Estimates, from a fitted model

Columns: ML-estimated Young's modulus E [GPa]; ML-estimated modulus of rigidity [GPa]
cubic Ag0.97Cu0.03 (Fm-3m, No. 225): 90, 30.9
ZrScNbVMoC5: 410, 168
Na4Sb9P6O39: 110, 43.1
YP5: 100, 39.0